Machine-learning estimates (not first-principles results):

At the ML-r2SCAN+U level, Ca2Ta2VO8 (space group C2/c) shows a second-order elastic constant C12 of 84 GPa.